ML estimates for materials that may not exist.

We ran ML-r2SCAN+rVV10 on monoclinic Li$_{2}$TaV$_{2}$SnO$_{10}$ (P2$_{1}$/c, No. 14) and found that its estimated band-gap energy is 0.54 eV.

We ran ML-r2SCAN with HSE06 band edges on interstitial Ba ($\mathrm{Ba_{i}}$) in monoclinic Ba$_{2}$HOAt (C2/m, No. 12) (remark: further charges may be stable) and found that its donor level (0/+) above E$_{v}$ is 3.46 eV.